These calculated values have been blurred a little, so none is exact

anatase TiO2 (I41/amd), Y at a site normally held by Ti adjacent to the Y_Ti substitutional defect | approximate HSE06 (remark: the host may rearrange around Y_Ti–Y_Ti(+2); the host may rearrange around Y_Ti–Y_Ti(+1)) | energy of the +2/+1 transition above the valence band top: 0.45 eV
m-HfO2, complex of a W atom occupying a Hf site and an extra, interstitial H atom | approximate HSE06 | energy lowering upon pairing, W_Hf(+1) + H_i(+1) → W_Hf–H_i(+2): -0.2 eV
monoclinic ZrO2, Ca_Zr-N_O complex | approximate HSE06 | +3/+2 thermodynamic level below the CBM: 4.14 eV
wurtzite AlN, Ca_Al substitution next to a Hf_Al substitution | approximate HSE06 | association energy for Ca_Al(+1) + Hf_Al(+1) → Ca_Al–Hf_Al(+2): -0.11 eV
crystalline InGaZnO4, with Ga and Zn ordered in rows, substitutional F on the O site as a nearest neighbour of Sn occupying one Ga site | approximate HSE06 | binding energy (positive if they attract) (Fermi level at mid-gap): -0.71 eV
HfZrO4 (Pc), La occupying one Hf site next to the Al_Zr substitutional defect, an ordered alloy | approximate HSE06 (remark: the host may rearrange around Al_Zr–La_Hf(+2); the host may rearrange around Al_Zr–La_Hf(+1)) | transition level for +2/+1 relative to the VBM: 0.39 eV
zinc-blende GaSb (F-43m), Si at a site normally held by Sb as a nearest neighbour of an interstitial H atom | approximate HSE06 | Fermi-level-dependent binding energy at mid-gap: 1.18 eV
bulk 2H-MoS2, H atom at an interstitial site beside a H atom at an interstitial site | approximate HSE06 | binding energy (positive if they attract) (H_i(0) + H_i(0) → H_i–H_i(0)): 2.73 eV
4H-SiC, single O interstitial as a nearest neighbour of interstitial O | approximate HSE06 | defect-pair binding energy for O_i(-2) + O_i(0) → O_i–O_i(-2): 1.04 eV
CuAu-I ordered InGaAs2 (P-4m2), Si substituting for Ga and substitutional Sn on the In site side by side, an ordered alloy | approximate HSE06 | binding energy (positive if they attract) (Si_Ga(+1) + Sn_In(+1) → Si_Ga–Sn_In(+2)): -0.69 eV
litharge-type SnO, Y_Sn-V_O pair | approximate HSE06 (remark: Y_Sn–v_O(+3) has rearranged away from the named sites) | stabilization energy of the pair in Y_Sn(+1) + v_O(+2) → Y_Sn–v_O(+3): -0.47 eV
wurtzite ZnO, nearest-neighbor pair of a vacancy on the Zn site and substitutional Ag on the Zn sublattice | approximate HSE06 | binding energy of the neutral pair: 0.72 eV
Y2O3 (Ia-3), As_i(+3), bixbyite | approximate HSE06 | migration barrier (in all three dimensions): 2.06 eV
MgO (Fm-3m), P interstitial [-1], rock-salt | approximate HSE06 | kinetic barrier to long-range diffusion (in all three dimensions): 1.48 eV
h-BN (P63/mmc), C on B's site next to a vacancy of N | approximate HSE06 (remark: C_B–v_N can rearrange into a lower defect) | fixed-charge binding energy (q = +1): 1.14 eV
beta-Ga2O3, Li_Ga-S_O complex | approximate HSE06 | ε(0/-2) above the valence band maximum: 2.58 eV
hexagonal La2O3 (P-3m1), one Ge atom in place of a host La atom and one N atom in place of a host O atom side by side | approximate HSE06 (remark: Ge_La–N_O(+6) may not be converged; the host may rearrange around N_O(+5); N_O(+5) may not be converged) | binding energy (positive if they attract) (Ge_La(+1) + N_O(+5) → Ge_La–N_O(+6)): 0.93 eV